# Approximate values from a learned model for known or invented materials

Calculations on a-Zn-Sn-Al-O (cation ratio Zn:Sn:Al = 65:19:16) with ML-r2SCAN+rVV10 (remark: a learned potential made the glass) yield a density of 5.47 g/cc.
Calculations on a-Bi-Ti-O (cation ratio Bi:Ti = 63:37) with ML-r2SCAN+rVV10 (remark: a learned potential made the glass) yield a density of 7.31 g/cc.
Calculations on amorphous Mo64Si36 with ML-r²SCAN (remark: a learned potential made the glass) yield a density of 8.04 g/cc.
With ML-r²SCAN, we obtain for iron-aluminum-tantalum-silicon amorphous alloy (53 at.% Fe, 25 at.% Al, 12 at.% Ta and 10 at.% Si) (remark: a learned potential made the glass) a density of 7.60 g/cc.
With ML-r2SCAN+rVV10, we obtain for a-ITZO (Zn:Sn:In = 46:35:19) (remark: a learned potential made the glass) a density of 6.34 g/cc.
Calculations on amorphous germanium-tellurium-selenium (53 at.% Ge, 23 at.% Te and 24 at.% Se) with ML-r2SCAN+rVV10 (remark: a learned potential made the glass) yield a density of 5.17 g/cc.
With ML-r2SCAN+rVV10, we obtain for a-Ta-Ge-O (cation ratio Ta:Ge = 59:41) (remark: a learned potential made the glass) a density of 6.08 g/cc.
With ML-r2SCAN+rVV10, we obtain for a-In-Sn-Ge-Nb-O (cation ratio In:Sn:Ge:Nb = 51:32:9:8) (remark: a learned potential made the glass) a density of 6.41 g/cc.
Calculations on a-Te-Ba-O (cation ratio Te:Ba = 75:25) with ML-r2SCAN+rVV10 (remark: a learned potential made the glass) yield a density of 5.39 g/cc.
With ML-r2SCAN+rVV10, we obtain for a-Al-Ta-Si-O (cation ratio Al:Ta:Si = 42:34:24) (remark: a learned potential made the glass) a density of 4.73 g/cc.
With ML-r2SCAN+rVV10, we obtain for amorphous Zn68Mo17Ge15 oxide (remark: a learned potential made the glass) a density of 5.49 g/cc.
Calculations on amorphous Te77Ti12Si5Bi6 oxide with ML-r2SCAN+rVV10 (remark: a learned potential made the glass) yield a density of 5.46 g/cc.